Estimated by a model fitted to DFT

4H-SiC, Ge(Si)-Ni(i) associate; ML-estimated HSE06 hybrid DFT (remark: shallow levels aren't counted); (0/1-) level relative to the valence band maximum 3.01 eV